Estimates, from a fitted model

Columns: ML-estimated elastic constant C44 [GPa]; ML-estimated volume per atom [Å³]; ML-estimated formation enthalpy [eV/atom]; ML-estimated melting point [K]; ML-estimated Debye temperature Θ_D [kelvin]
CaCd(CO3)2 is 34, 11.68, -2.03, 1382, 440
Mg0.982Ni0.018O2H2 is 23, 8.12, -1.90, 1033, 580
P43212 MnAs2 is 41, 17.86, -0.28, 1073, 330
YMn2Al2C is 80, 14.84, -0.43, 1561, 450
Ca3As0.25Sb0.75Br3 is 16, 31.5, -1.95, 1395, 240
CsBr0.1Cl0.9 is 8, 36.2, -2.29, 898, 170
Cu3N0.882P0.098O0.05 is 26, 13.35, 0.14, 1280, 310
HfO12 is 7.2, 15.06, -0.56, 442, 240
K2SCl6 is 10, 26.1, -1.14, 728, 200
Ag0.99Au0.01 is 47, 17.05, 0.00, 1219, 220
Tm4In2CoSn4S18 is 28, 22.2, -1.18, 1285, 260
cesium zinc trifluoride is 22, 17.15, -2.86, 991, 270
Cr2.57B3.43 is 180, 8.14, -0.43, 2260, 890
Mn2Ni is 100, 12.71, -0.13, 1427, 410
Ag0.9Au0.1 is 49, 17.00, -0.02, 1199, 220
RbTb2VO6 is 39, 15.19, -3.18, 1764, 350
ZrB0.47C0.47 is 110, 13.90, -0.93, 2704, 590
Sr0.5Ba0.5BrF is 23, 23.7, -3.44, 1192, 240
P63/m HBr3 is 3.6, 26.9, -0.14, 225, 120
GdMn6Sn4Ge2 is 52, 17.25, -0.26, 1295, 320
Al0.76Cr0.88Ga0.04Rh6.32 is 170, 13.69, -0.22, 1909, 440
cesium hexabromoselenate is 9, 34.1, -1.08, 899, 130
Fe0.07Mo0.93 is 110, 15.28, 0.01, 2499, 450
ZrTa2 is 28, 20.0, -0.05, 2382, 180